A fitted model's guesses for materials that may not exist (not calculations).

Sc2Sr5Fe [Pbam]
functional: ML-r2SCAN
interband imaginary permittivity ε″ at 2 eV: 9.9

AgCuInBr6 [C2/c]
functional: ML-r2SCAN
VB1–VB2 splitting in the spin channel of the VBM: 0.005 eV

Nb2Ge [P-3m1]
functional: ML-r2SCAN
interband imaginary permittivity ε″ at 5 eV: 11.4

MgNiCuZn [F-43m]
functional: ML-r2SCAN
reflectance at 450 nm: 53.3 %

YLu2In3Ni2 [Pnma]
functional: ML-r2SCAN
calculated density: 8.91 g/cc

Zn0.9375Cd0.0625S0.375Se0.625–Si1−xGex (x = 0.8125) heterointerface on a (110) Ge substrate
functional: ML-HSE06 + SOC
estimated bandgap of Si0.1875Ge0.8125: 0.83 eV

SrPd2GaSi [P4/nmm]
functional: ML-r2SCAN
reflectance at 450 nm: 53.6 %

melt-quenched amorphous Hf–Al–Ca–O–N (19.8 at.% Hf, 14.7 at.% Al, 8.6 at.% Ca, 30.2 at.% O and 26.7 at.% N)
functional: ML-r²SCAN+rVV10
remark: a learned potential made the glass
average cation coordination: 5.13

Fm-3m Ag(110) on R-3c GaBO3(10-11)
functional: ML-r²SCAN+rVV10
closest atomic contact across the interface: 2.30 Å

ScBi2O4Cl [P4/mmm]
functional: ML-r2SCAN
basal-plane hole effective mass: 1.04 m_0

Ti15P13 [Immm]
functional: ML-r2SCAN
calculated density: 4.40 g/cc

Rb2NaAsO4 [Cmc21]
functional: ML-r2SCAN
vibrational contribution to the free energy at 100 K: 49.0 meV per atom

BaPbTe4 [P4/nbm]
functional: ML-r²SCAN+rVV10
phonon band centre: 79 cm-1

TiO2 (110) [P42/mnm] covered by cubic TiW (100) [bcc (100)]
functional: ML-r²SCAN+rVV10
closest atomic contact across the interface: 1.94 Å

Cu6Mo5Ni [Cmmm]
functional: ML-r2SCAN
DOS(EF): 0.582 per eV per atom

AgSbZnAsTe4 [I-4]
functional: ML-r²SCAN+rVV10 and r²SCAN
stiffness coefficient c13: 37 GPa

Mg4PdPt2Cd [R-3m]
functional: ML-r2SCAN
density of electronic states at εF: 0.318 per eV per atom

Sr3BiP [Pnma]
functional: ML-r²SCAN+rVV10
phonon band centre: 117 cm-1

InGa3Se5 [P1]
functional: ML-r2SCAN
estimated Eg (with SOC): 2.00 eV

Ba2IrSn3 [Pmm2]
functional: ML-r2SCAN
stiffness coefficient c11: 73 GPa

SrMg6Ag6 [Immm]
functional: ML-r2SCAN
calculated density: 5.49 g/cc

Eu9Al9Fe4SiGe9 [R3m]
functional: ML-r2SCAN
reflectance at 650 nm: 45.5 %

Mg3Al3In6Ga2Au [Cm]
functional: ML-r2SCAN
worst-axis ρ0λ: 18.3 ×10⁻¹⁶ Ω m²

HgInGa [C2/m]
functional: ML-r2SCAN
interband imaginary permittivity ε″ at 0.75 eV: 82